# A fitted model's guesses for known or invented materials (not calculations)

With ML-r2SCAN+rVV10 with HSE06 band edges, we obtain for orthorhombic YCuS2(100) deposited on monoclinic TaON(111) a CBO (YCuS2 − TaON) of 1.05 eV. With ML-r2SCAN+rVV10 with HSE06 band edges, we obtain for α-CaF2(111) deposited on trigonal SrMg2As2(0001), fit 2 a CBO (CaF2 − SrMg2As2) of 1.27 eV. Calculations on rhombohedral MgPSe3(0001) deposited on rhombohedral MgPdF6(21-3-2) with ML-r2SCAN+rVV10 with HSE06 band edges yield a CBO (MgPSe3 − MgPdF6) of 1.99 eV. With ML-r2SCAN+rVV10 with HSE06 band edges, we obtain for cubic Ge(100) deposited on cubic KZnF3(110), fit 2 a CBO (Ge − KZnF3) of -1.05 eV. Calculations on half-Heusler NbFeSb(100) deposited on monoclinic Te2O5(001) with ML-r2SCAN+rVV10 with HSE06 band edges yield a CBO (NbFeSb − Te2O5) of 0.03 eV. With ML-r2SCAN+rVV10 with HSE06 band edges, we obtain for P63/mmc AgAlO2(10-10) on Pm-3m SrZrO3(110) a CBO (AgAlO2 − SrZrO3) of -1.08 eV. Calculations on cubic Si(111) deposited on Cd2GeP4(100) (Pnma) with ML-r2SCAN+rVV10 with HSE06 band edges yield a CBO (Si − Cd2GeP4) of -0.19 eV. With ML-r2SCAN+rVV10 with HSE06 band edges, we obtain for tetragonal AgInSe2(101) deposited on tetragonal SrMoO4(101) a CBO (AgInSe2 − SrMoO4) of -1.88 eV.